# Values estimated by a neural network for real and hypothetical materials

Crystal & Method & Remark & Hole barrier from the first layer into the second [eV] \\
\hline
interface of ZnₓCd₁₋ₓSe (x = 0.6875) with Zn₀.₅₆₂₅Cd₀.₄₃₇₅Se₀.₇₅Te₀.₂₅ on InP(110) & ML-HSE06 with spin–orbit coupling & this method failed a lab check & -0.37 \\
interface of AlₓGa₁₋ₓAs (x = 0.8125) with GaAs₁₋ₓPₓ (x = 0.3125) on GaAs(110) & ML-HSE06 with spin–orbit coupling & this method failed a lab check & -0.37 \\
interface of HgₓCd₁₋ₓTe (x = 0.4375) with CdₓMg₁₋ₓTe (x = 0.5625) on CdTe(110) & ML-HSE06 with spin–orbit coupling & this method failed a lab check & 0.51 \\
ZnO/Al0.1875Ga0.8125N on GaN(0001) & ML-HSE06 with spin–orbit coupling & this method failed a lab check & 0.23 \\
interface of HgₓCd₁₋ₓS (x = 0.5) with In₀.₈₁₂₅Ga₀.₁₈₇₅As₀.₃₇₅P₀.₆₂₅ on ZnTe(001) & ML-HSE06 with spin–orbit coupling & this method failed a lab check & -0.61 \\
interface of In₀.₁₂₅Al₀.₈₁₂₅Ga₀.₀₆₂₅Sb with InAs₁₋ₓSbₓ (x = 0.0625) on GaSb(001) & ML-HSE06 with spin–orbit coupling & this method failed a lab check & 0.27 \\
Al0.5Ga0.5Sb/In0.125Ga0.875Sb on InAs(001) & ML-HSE06 with spin–orbit coupling & this method failed a lab check & -0.27 \\
interface of In₀.₆₂₅Al₀.₃₇₅As₀.₅₆₂₅P₀.₄₃₇₅ with cadmium sulfide on InP(001) & ML-HSE06 with spin–orbit coupling & this method failed a lab check & 1.05 \\
interface of zinc telluride with HgₓCd₁₋ₓTe (x = 0.125) on CdTe(001) & ML-HSE06 with spin–orbit coupling & this method failed a lab check & 0.12 \\
interface of InₓAl₁₋ₓAs (x = 0.6875) with In₀.₁₂₅Al₀.₈₇₅As₀.₀₆₂₅Sb₀.₉₃₇₅ on InAs(110) & ML-HSE06 with spin–orbit coupling & this method failed a lab check & -0.41 \\
interface of InₓGa₁₋ₓAs (x = 0.3125) with In₀.₄₃₇₅Al₀.₂₅Ga₀.₃₁₂₅P on GaAs(001) & ML-HSE06 with spin–orbit coupling & this method failed a lab check & 0.74 \\
Hg0.4375Zn0.1875Mg0.375S/Si0.40625Ge0.59375 on Si(110) & ML-HSE06 with spin–orbit coupling & this method failed a lab check & -1.49 \\
In0.5Ga0.5As/Al0.4375Ga0.5625As0.0625Sb0.9375 on InAs0.0625P0.9375(110) & ML-HSE06 with spin–orbit coupling & this method failed a lab check & -0.65 \\
interface of InₓAl₁₋ₓAs (x = 0.75) with InₓAl₁₋ₓSb (x = 0.1875) on InAs(001) & ML-HSE06 with spin–orbit coupling & this method failed a lab check & -0.44 \\
interface of Si₁₋ₓGeₓ (x = 0.75) with Sn₁₋ₓGeₓ (x = 0.03125) on GaAs(001) & ML-HSE06 with spin–orbit coupling & this method failed a lab check & -0.63 \\
interface of AlₓGa₁₋ₓAs (x = 0.75) with In₀.₀₆₂₅Al₀.₅₆₂₅Ga₀.₃₇₅Sb on InP(001) & ML-HSE06 with spin–orbit coupling & this method failed a lab check & -0.92 \\
interface of AlₓGa₁₋ₓSb (x = 0.6875) with InₓGa₁₋ₓAs (x = 0.625) on InAs(001) & ML-HSE06 with spin–orbit coupling & this method failed a lab check & 0.22 \\
GaAs/In0.5Ga0.5As0.5P0.5 on GaAs(110) & ML-HSE06 with spin–orbit coupling & this method failed a lab check & 0.07 \\
interface of ZnS₁₋ₓTeₓ (x = 0.625) with AlₓGa₁₋ₓAs (x = 0.1875) on InP(001) & ML-HSE06 with spin–orbit coupling & this method failed a lab check & -0.35 \\
interface of Cd₀.₄₃₇₅Mg₀.₅₆₂₅S₀.₉₃₇₅Se₀.₀₆₂₅ with indium phosphide on GaAs(110) & ML-HSE06 with spin–orbit coupling & this method failed a lab check & -1.58 \\
interface of gallium arsenide with ZnₓMg₁₋ₓSe (x = 0.9375) on GaAs(110) & ML-HSE06 with spin–orbit coupling & this method failed a lab check & 1.01 \\
interface of aluminum nitride with In₀.₁₂₅Al₀.₄₃₇₅Ga₀.₄₃₇₅N on In₀.₂₅Al₀.₇₅N(0001) & ML-HSE06 with spin–orbit coupling & this method failed a lab check & -0.32 \\
interface of Al₀.₈₇₅Ga₀.₁₂₅P₀.₁₈₇₅Sb₀.₈₁₂₅ with AlₓGa₁₋ₓSb (x = 0.3125) on AlSb(001) & ML-HSE06 with spin–orbit coupling & this method failed a lab check & -0.29 \\
interface of In₀.₆₂₅Ga₀.₃₇₅As₀.₄₃₇₅P₀.₅₆₂₅ with InAs₁₋ₓPₓ (x = 0.0625) on InP(001) & ML-HSE06 with spin–orbit coupling & this method failed a lab check & -0.29 \\
interface of indium phosphide with In₀.₁₂₅Ga₀.₈₇₅As₀.₃₁₂₅Sb₀.₆₈₇₅ on InP(001) & ML-HSE06 with spin–orbit coupling & this method failed a lab check & -1.06 \\
interface of GaAs₁₋ₓSbₓ (x = 0.6875) with In₀.₁₈₇₅Al₀.₈₁₂₅As₀.₅₆₂₅Sb₀.₄₃₇₅ on AlAs₀.₂₅Sb₀.₇₅(001) & ML-HSE06 with spin–orbit coupling & this method failed a lab check & 0.53 \\
interface of In₀.₅₆₂₅Al₀.₁₈₇₅Ga₀.₂₅P with In₀.₅Al₀.₁₈₇₅Ga₀.₃₁₂₅P on GaAs₀.₈₁₂₅P₀.₁₈₇₅(001) & ML-HSE06 with spin–orbit coupling & this method failed a lab check & 0.03 \\
interface of InₓAl₁₋ₓSb (x = 0.0625) with InₓGa₁₋ₓAs (x = 0.4375) on AlP₀.₀₆₂₅Sb₀.₉₃₇₅(001) & ML-HSE06 with spin–orbit coupling & this method failed a lab check & 0.01 \\
interface of Al₀.₆₈₇₅Ga₀.₃₁₂₅P₀.₂₅Sb₀.₇₅ with InₓGa₁₋ₓSb (x = 0.8125) on InAs(001) & ML-HSE06 with spin–orbit coupling & this method failed a lab check & -0.64 \\
interface of CdSe₁₋ₓTeₓ (x = 0.8125) with InₓGa₁₋ₓSb (x = 0.5625) on In₀.₇₅Ga₀.₂₅Sb(110) & ML-HSE06 with spin–orbit coupling & this method failed a lab check & -0.81 \\
interface of AlAs₁₋ₓPₓ (x = 0.5625) with InₓGa₁₋ₓAs (x = 0.1875) on GaP(001) & ML-HSE06 with spin–orbit coupling & this method failed a lab check & -1.04 \\
interface of indium phosphide with In₀.₀₆₂₅Al₀.₉₃₇₅As₀.₄₃₇₅P₀.₅₆₂₅ on In₀.₅Ga₀.₅As(001) & ML-HSE06 with spin–orbit coupling & this method failed a lab check & 0.03 \\